Surrogate-model predictions

InSb (110) on a CaCN2 (01-12) substrate | ML-estimated r2SCAN+rVV10 | work of separation: 0.3 J/m²
Pt2Ge3 (100) on a Nb2AlC (0001) substrate | ML-estimated r2SCAN+rVV10 | work of separation: 4.04 J/m²